These calculated values have been blurred a little, so none is exact

With approximate HSE06, we obtain for Mg on Hf's site next to N on O's site in HfZrO4 (Pc) (an ordered alloy) a (3+/2+) thermodynamic transition level above the valence band edge of 1.32 eV.
With approximate HSE06, we obtain for the Zn_Al-V_N complex in wurtzite aluminium nitride a (0/1−) thermodynamic transition level above the valence band edge of 4.73 eV.
With approximate r2SCAN, we obtain for the Mg–vacancy pair moving on the Zn sublattice in wurtzite zinc monoxide (charge state -2) a migration energy for two-dimensional diffusion in the (0 0 1) plane of 1 eV.
With approximate HSE06, we obtain for Sn on In's site next to Te on As's site in CuAu-I ordered InGaAs2 (P-4m2) (an ordered alloy) an E_bind for E_F at the CBM (positive = bound) of -0.88 eV.
Calculations on the O_N-H_i complex in boron nitride (F-43m) with approximate HSE06 yield an E_bind for (O_N–H_i)^{2+} from O_N^{1+} + H_i^{1+} (positive = bound) of -0.66 eV.
With approximate r2SCAN, we obtain for Ag migration by the interstitial mechanism in HfO2 (Pca21) (polar orthorhombic, charge +1) a migration barrier E_m in the [0 0 1] direction of 1.32 eV.
Calculations on Ta on Zr's site next to a vacancy of O in monoclinic ZrO2 (P21/c) with approximate HSE06 yield an E_bind for neutral defects (positive = bound) of 0.17 eV.
With approximate HSE06, we obtain for the H_i-N_i complex in diamond cubic elemental silicon (Fd-3m) an E_bind for E_F at the CBM (positive = bound) of 2.07 eV.
With approximate HSE06, we obtain for the Be_Ga-F_N complex in alpha-gallium mononitride an E_bind for E_F at midgap (positive = bound) of 1.49 eV.
Calculations on the As_Ge-In_Ge complex in diamond-cubic germanium with approximate HSE06 yield an E_bind for (As_Ge–In_Ge)^{0} from As_Ge^{1+} + In_Ge^{1-} (positive = bound) of 0.54 eV.
Calculations on a C_La center in A-type lanthanum sesquioxide with approximate HSE06 (remark: C_La(-3) can rearrange into a lower defect; C_La can rearrange into a lower defect; the host may rearrange around C_La(-4); the host may rearrange around C_La(-3)) yield a (3−/4−) thermodynamic transition level above the valence band edge of 4.31 eV.
With approximate HSE06, we obtain for the C_Si-V_O complex in quartz (silicon(IV) oxide) (P3221) (remark: C_Si–v_O(0) may not be converged; C_Si–v_O(0) has rearranged away from the named sites) an E_bind for (C_Si–V_O)^{0} from C_Si^{0} + V_O^{0} (positive = bound) of 0.49 eV.
Calculations on the F_O-Ge_Y complex in cubic yttrium sesquioxide (Ia-3) with approximate HSE06 yield an E_bind for neutral defects (positive = bound) of 3.61 eV.
With approximate HSE06, we obtain for the Ti–vacancy pair moving on the Zn sublattice in zinc-blende ZnSe (charge state 0) a ΔE_m for 3D migration of 1.49 eV.
Calculations on diffusion of interstitial Sn in rhombohedral yttrium oxide fluoride (charge state 0) with approximate r2SCAN (remark: The r2SCAN search in the smaller supercell gave a path whose top lies 0.5 eV above this path's highest saddle in that same cell; In r2SCAN another form that isn't compact lies up to 0.6 eV below the one that the barrier counts from; In r2SCAN the search met a form with two or more host atoms on other elements' sites, 2.4 eV under the path's top; The lowest form's or the saddle's largest moves, in the smaller cell and then in HSE06, add up to over 0.8 Å, so HSE06's value is less sure) yield a migration energy for two-dimensional diffusion in the (0 0 1) plane of 1.23 eV.
Calculations on S migration by the interstitial mechanism in SrTiO3 (I4/mcm) (tetragonal, charge 0) with approximate r2SCAN yield a ΔE_m for 3D migration of 0.71 eV.